# Output of a DFT surrogate (not simulated directly)

Formula, Space group, Method, Estimated spin-orbit-corrected direct band-gap energy [eV]
Y3PoCl7, P3m1, ML-r2SCAN+rVV10, 2.36
NaCdSbS3, C2/c, ML-r2SCAN meta-GGA, 2.13